Surrogate-model predictions for materials that may not exist:

amorphous Fe63B26Co11 by ML-DFT (r2SCAN) (remark: a learned potential made the glass; the modulus is about 15% above a fully relaxed glass's) → tensile modulus 193 GPa
amorphous Ga–As–Se–S (9 at.% Ga, 44 at.% As, 36 at.% Se and 11 at.% S) by an ML model of a learned potential → mass density 4.24 g/cm³
Sm2SnS5 (Pbam, #55) by ML-r2SCAN and r2SCAN+rVV10 → low-frequency dielectric constant 19.4
LaCuOS (P4/nmm, #129), N_{S} center by ML-r2SCAN with HSE06 band edges (remark: further charges may be stable) → acceptor level (0/-1) above Ev 0.91 eV
Be2VO4 (Cmce, #64) by ML-r2SCAN+U → electron band mass 4.3 mₑ
P-3m1 BaMg2Sb2 (0001)/I41/amd NbBO4 (110) stack by ML-r2SCAN+rVV10 (remark: this method failed a lab check) → work per unit area to separate the interface into two free surfaces 0.73 J m-2
Ta3MoB4 (Amm2, #38) by ML-DFT (r2SCAN) → formation energy per atom -0.79 eV per atom
Cs2AgCd2Cl7 (P212121, #19) by ML-r2SCAN+rVV10 → effective hole mass 3.7 mₑ
amorphous SiTaAlScOx (Si:Ta:Al:Sc = 52:35:8:5) by an ML model of a learned potential → mass density 4.00 g/cm³
GdMgHI2Cl4 (P1) by ML-r2SCAN+rVV10 → electron band mass 21.2 mₑ
amorphous silicon germanium aluminum oxide (Ge/(Si+Ge+Al) = 0.08, Al/(Si+Ge+Al) = 0.04) by ML-DFT (r2SCAN) (remark: a learned potential made the glass) → low-frequency dielectric constant 3.97
KAu4In2(111) slab (I4/mcm, #140) by ML-RPBE → adsorption energy of atomic oxygen at the GGA-RPBE level 1.06 eV